Machine-learning estimates, not calculations

When cubic PdCu3(100) grown on cubic TbHg(110) is calculated with ML-r2SCAN+rVV10, the interface separation energy is 2.97 J/m^2. We ran ML-r2SCAN+rVV10 on cubic TiTc(111) grown on cubic Cs2PbCl6(111) (remark: this method failed a lab check: work of separation) and found that its interface separation energy is 2.27 J/m^2. We ran ML-r2SCAN+rVV10 on cubic TbHg(110) grown on tetragonal Ta2B(101) and found that its interface separation energy is 3.12 J/m^2. When tetragonal SrGa4(103) grown on cubic KCl(100) is calculated with ML-r2SCAN+rVV10 (remark: this method failed a lab check: work of separation), the interface separation energy is 0.36 J/m^2. When hexagonal Os(0001) grown on rhombohedral Ba3V2O8(01-12) is calculated with ML-r2SCAN+rVV10 (remark: this method failed a lab check: work of separation), the interface separation energy is 0.88 J/m^2. We ran ML-r2SCAN+rVV10 on cubic LaTe(100) grown on hexagonal Nb2AlC(10-10) and found that its interface separation energy is 1.48 J/m^2. We ran ML-r2SCAN+rVV10 on cubic InSb(100) grown on cubic CdTe(100) and found that its interface separation energy is 0.71 J/m^2. We ran ML-r2SCAN+rVV10 on trigonal Sc2C(0001) grown on orthorhombic ScSi(111) and found that its interface separation energy is 2.33 J/m^2. We ran ML-r2SCAN+rVV10 on cubic ZrO2(110) grown on cubic Cs2GeF6(110) and found that its interface separation energy is 0.58 J/m^2. When the interface between W(110) and C40-type NbSi2(0001) is calculated with ML-r2SCAN+rVV10 (remark: this method has passed no lab check, and failed one on pairs that react), the work of interfacial separation per unit area is 4.94 J/m^2. We ran ML-r2SCAN+rVV10 on hexagonal BN(0001) grown on orthorhombic PtO2(100) and found that its interface separation energy is 0.54 J/m^2. We ran ML-r2SCAN+rVV10 on the interface between Ce(111) and Co2Si-type Ni2Si(100) (remark: this method has passed no lab check, and failed one on pairs that react) and found that its work of interfacial separation per unit area is 3.37 J/m^2. We ran ML-r2SCAN+rVV10 on tetragonal W2B(101) grown on hexagonal Nb2GaC(0001) and found that its interface separation energy is 5.6 J/m^2. When trigonal SrZn2As2(0001) grown on hexagonal InN(0001)A is calculated with ML-r2SCAN+rVV10, the interface separation energy is 1.84 J/m^2. When hexagonal Pt2B(0001) grown on cubic Al(100) is calculated with ML-r2SCAN+rVV10, the interface separation energy is 3.51 J/m^2. When tetragonal FeNi(101) grown on hexagonal MoS2(0001) is calculated with ML-r2SCAN+rVV10 (remark: this method failed a lab check: work of separation), the interface separation energy is 1.28 J/m^2. We ran ML-r2SCAN+rVV10 on hexagonal Pm(0001) grown on orthorhombic Cu3Sn(100) and found that its interface separation energy is 2.65 J/m^2. We ran ML-r2SCAN+rVV10 on hexagonal Tm(0001) grown on cubic RuAl(110) and found that its interface separation energy is 3.94 J/m^2. When P4/mmm CuAu(001) on P6/mmm YGa2(11-20) is calculated with ML-r2SCAN+rVV10, the interface separation energy is 3 J/m^2. We ran ML-r2SCAN+rVV10 on P4/mmm CuAu(101) on C2/m Nb6C5(021) and found that its interface separation energy is 3.05 J/m^2. When the interface between Cu(001) and thortveitite-type Sc2Si2O7(110) is calculated with ML-r2SCAN+rVV10 (remark: this method failed a lab check: a work of adhesion's change between two substrates), the work of interfacial separation per unit area is 0.81 J/m^2. We ran ML-r2SCAN+rVV10 on rhombohedral LaCuO3(01-12) grown on tetragonal Hf3Te2(001) and found that its interface separation energy is 0.8 J/m^2. We ran ML-r2SCAN+rVV10 on Fm-3m Ni(111) on F-43m SiC(110) (remark: this method failed a lab check: work of separation) and found that its interface separation energy is 3.83 J/m^2. We ran ML-r2SCAN+rVV10 on tetragonal Nb3Si2(100) grown on tetragonal Pd4Se(001) and found that its interface separation energy is 4.76 J/m^2.